ML-r²SCAN+rVV10 predicts that the Pd(111)/SrO-terminated cubic perovskite-type SrTiO3(001) interface (remark: this method failed a lab check) has a separation work of 1.1 J m⁻². ML-r²SCAN+rVV10 gives CuAu(101) on HfO2(100) (polar orthorhombic hafnia structure) (remark: this method failed a lab check) a separation work of 0.9 J m⁻². ML-r²SCAN+rVV10 gives the Re(0001)/α-MoB-type MoB(112) interface (remark: this method failed a lab check) a separation work of 5.1 J m⁻². ML-r²SCAN+rVV10 predicts that Pt(111) on NbC(001) (rock salt structure) (remark: this method failed a lab check) has a separation work of 3.3 J m⁻². ML-r²SCAN+rVV10 gives the Sn(100)/B-terminated aluminium diboride-type TaB2(0001) interface (remark: this method failed a lab check) a separation work of 1.5 J m⁻². ML-r²SCAN+rVV10 gives the Ce(111)/In2O3(0001) (corundum type) interface (remark: this method failed a lab check) a separation work of 2.8 J m⁻². ML-r²SCAN+rVV10 gives the RuAl(110)/niobium monoxide-type NbO(110) interface (remark: this method failed a lab check) a separation work of 3.3 J m⁻². ML-r²SCAN+rVV10 predicts that the Al3Sc(111)/rock salt-type NaF(110) interface (remark: this method failed a lab check) has a separation work of 0.7 J m⁻². ML-r²SCAN+rVV10 gives TiN(001) on Mg-ended KMgF3(001) (cubic perovskite structure) (remark: this method failed a lab check) a separation work of 0.7 J m⁻². ML-r²SCAN+rVV10 gives CuPd(110) on ZrSi(210) (FeB structure) (remark: this method failed a lab check) a separation work of 3.6 J m⁻². ML-r²SCAN+rVV10 predicts that the Pt(111)/Ti-terminated orthorhombic perovskite-type CaTiO3(010) interface (remark: this method failed a lab check) has a separation work of 1.3 J m⁻². ML-r²SCAN+rVV10 predicts that the Al(001)/V-terminated 211 MAX-type V2AlC(0001) interface (remark: this method failed a lab check) has a separation work of 4.2 J m⁻². ML-r²SCAN+rVV10 gives the CuZn(110)/thortveitite-type Y2Si2O7(110) interface (remark: this method failed a lab check) a separation work of 0.8 J m⁻². ML-r²SCAN+rVV10 gives Re(0001) on Ni2Si(100) (Co2Si structure) (remark: this method failed a lab check) a separation work of 4.4 J m⁻². ML-r²SCAN+rVV10 gives Bi(0001) on ZnAl2O4(001) (spinel structure) (remark: this method failed a lab check) a separation work of 0.4 J m⁻². ML-r²SCAN+rVV10 predicts that Au(001) on Al-ended AlB2(0001) (aluminium diboride structure) (remark: this method failed a lab check) has a separation work of 2.8 J m⁻². ML-r²SCAN+rVV10 gives the NiAl(110)/spinel-type ZnAl2O4(001) interface (remark: this method failed a lab check) a separation work of 0.9 J m⁻². ML-r²SCAN+rVV10 gives the TiAl(101)/ζ-Fe2N-type W2C(101) interface (remark: this method failed a lab check) a separation work of 4.2 J m⁻². ML-r²SCAN+rVV10 gives Sb(0001) on NaTaO3(010) (orthorhombic perovskite structure) (remark: this method failed a lab check) a separation work of 0.3 J m⁻². ML-r²SCAN+rVV10 predicts that the RuAl(110)/berlinite-type GaPO4(01−12) interface (remark: this method failed a lab check) has a separation work of 1.2 J m⁻². ML-r²SCAN+rVV10 gives the Pd(111)/rock salt-type NbC(001) interface (remark: this method failed a lab check) a separation work of 3.2 J m⁻². ML-r²SCAN+rVV10 gives the Cr(110)/Si-terminated 312 MAX-type Ti3SiC2(0001) interface (remark: this method failed a lab check) a separation work of 4.2 J m⁻². ML-r²SCAN+rVV10 predicts that the Co(0001)/FeSi-type RhSi(110) interface (remark: this method failed a lab check) has a separation work of 3.5 J m⁻². ML-r²SCAN+rVV10 gives the Pd(001)/B-terminated CuAl2-type W2B(001) interface (remark: this method failed a lab check) a separation work of 4.4 J m⁻². ML-r²SCAN+rVV10 gives the Pd(001)/TiO2(101) (anatase type) interface (remark: this method failed a lab check) a separation work of 1.1 J m⁻². ML-r²SCAN+rVV10 predicts that Cu3Au(111) on Sn-ended SrSnO3(010) (orthorhombic perovskite structure) (remark: this method failed a lab check) has a separation work of 1.5 J m⁻². ML-r²SCAN+rVV10 predicts that the Cu(001)/Ta-terminated 211 MAX-type Ta2AlC(0001) interface (remark: this method failed a lab check) has a separation work of 4.5 J m⁻². ML-r²SCAN+rVV10 gives the Co(0001)/TaN-terminated ε-Fe2N-type Ta2N(10−11) interface (remark: this method failed a lab check) a separation work of 3.2 J m⁻². ML-r²SCAN+rVV10 predicts that La(111) on GaN(10−10) (wurtzite structure) (remark: this method failed a lab check) has a separation work of 2.6 J m⁻². ML-r²SCAN+rVV10 predicts that CuZn(110) on LaPO4(001) (monazite structure) (remark: this method failed a lab check) has a separation work of 0.6 J m⁻². ML-r²SCAN+rVV10 predicts that the TiN(001)/rhenium trioxide-type ReO3(110) interface (remark: this method failed a lab check) has a separation work of 1.8 J m⁻². ML-r²SCAN+rVV10 predicts that CuAu(101) on MgTiO3(10−14) (ilmenite structure) (remark: this method failed a lab check) has a separation work of 0.8 J m⁻².